Q: What does ML-r2SCAN meta-GGA give for the (001) surface of NaRaZrSbO6 (space group #11)?
A: The surface energy σ is 1.07 J m-2.